Machine-learning estimates, not calculations

Within ML-r²SCAN+rVV10, tetragonal PaAs$_{2}$(001)/trigonal zirconium ditelluride (0001) is found to have a work of separation of 0.44 J/m².
hexagonal BaAg$_{5}$(10$\bar{1}$0)/cubic hafnium nitride (100) was studied in ML-r²SCAN+rVV10, where its work of separation equals 1.62 J/m².
Within ML-r²SCAN+rVV10, the interface between cobalt aluminide (110) and rutile-structured magnesium fluoride (100) (remark: this method failed a lab check: a work of adhesion's change between two substrates) is found to have a work of separation of 0.4 J/m².
Within ML-r²SCAN+rVV10, orthorhombic germanium monosulfide (100)/orthorhombic Rb$_{2}$P$_{3}$(001) is found to have a work of separation of 0.33 J/m².